Neural-network predictions for known or invented materials (not simulated directly)

Compound  Space group  Method  Shear modulus [GPa]
LaCeV2Ga3Si3  P4/mmm  ML-r²SCAN+rVV10  74